MgBe3Te4 [Pm] by ML-r2SCAN+rVV10 => bulk modulus 53 GPa
NbSb3O8 [Pc, No. 7] by ML-r2SCAN meta-GGA => bulk modulus 91 GPa
ScHfNb2C4 [R3m, No. 160] by ML-r2SCAN meta-GGA => bulk modulus 257 GPa
Na2NbBiF12 [P-1] by ML-r2SCAN meta-GGA => bulk modulus 18 GPa